crystal; space group; theory; remark; result
Cmcm YSi(010) on Ia-3 Lu2O3(110); -; ML-r2SCAN+rVV10; this method failed a lab check; work of separation (WoS) 1.49 J/m^2
FrGa5Te4S4; P-42m, #111; ML-r²SCAN; -; bulk modulus B 27.7 GPa
2L-CuNiH3Br; -; ML-r2SCAN+rVV10; this method failed a lab check; reversible work of separation per unit interface area 0.296 J/m^2
bilayer NbTcSe2; -; ML-r2SCAN+rVV10; this method failed a lab check; reversible work of separation per unit interface area 0.381 J/m^2